Surrogate-model predictions for materials that may not exist

With ML-DFT-r2SCAN, we obtain for LaIn4B2Au4 [P4/mmm] an unscreened Drude ħω_p of 4.67 eV. Calculations on K3In4AgSe8 [Pmn21] with ML-r²SCAN + SOC yield a spin-splitting energy ΔE (VB) of 0.06 meV. Calculations on ScPd2Pt3 [P4/mmm, no. 123] with ML-DFT-PBEsol yield a density of states at the Fermi level of 0.94 per eV per atom. With ML-DFT-r2SCAN, we obtain for Sc6GeP2S3 [C2/m] a 550 nm reflectance of 34.5 %. With ML-r²SCAN+rVV10, we obtain for K3Bi [P-3c1] a me* in the ab plane of 0.124 m₀. Calculations on HfNb3 [P4/mmm, no. 123] with ML-DFT-r2SCAN yield a vF,rms of 4.72 ×10⁵ m/s. With ML-DFT-r2SCAN, we obtain for O5Cu4Zn [Pnnm, no. 58] an elastic stiffness C33 of 158 GPa. With ML-r²SCAN+rVV10, we obtain for Cs2US3 [C2/m, no. 12] an elastic stiffness C44 of 17.5 GPa. With ML-r²SCAN+rVV10, we obtain for Sc(0001) on WB(110) (α-MoB structure) (remark: this method failed a lab check) a contact angle (CA) of 0 degrees. With ML-DFT-r2SCAN, we obtain for Mn2NiNb [F-43m] a μ0M of 1.047 T. With ML-DFT-r2SCAN, we obtain for HfNiBi [C2/m, no. 12] a universal anisotropy factor AU of 3.7. With ML-r²SCAN+rVV10, we obtain for SMnSe2 [P-4m2, no. 115] an elastic stiffness C12 of 14 GPa.